Rough figures, taken from calculations and perturbed at random

approximate HSE06 gives Lu on Hf's site next to interstitial F in monoclinic HfO2 (P21/c) (remark: Lu_Hf–F_i(0) can rearrange into a lower defect; the host may rearrange around Lu_Hf–F_i(0); the host may rearrange around Lu_Hf–F_i(-1); Lu_Hf–F_i can rearrange into a lower defect) an acceptor ionization energy (0/-) of 0.92 eV.
approximate HSE06 predicts that a complex of Zr substituting for Al and Ca substituting for Al (ZrAl–CaAl) in wurtzite AlN (remark: at or just beyond a band edge in HSE06) has a (-/2-) double acceptor level above the valence band of 5.7 eV.
approximate HSE06 predicts that Mg on Al's site next to Zn on Al's site in α-Al2O3 (R-3c) has a (-/2-) double acceptor level above the valence band of 1.79 eV.
approximate HSE06 predicts that a complex of Nb substituting for Zr and N substituting for O (NbZr–NO) in monoclinic ZrO2 (remark: N_O–Nb_Zr(+6) may not be converged; N_O–Nb_Zr(+5) may not be converged) has a (6+/5+) transition level above the valence band of 0.85 eV.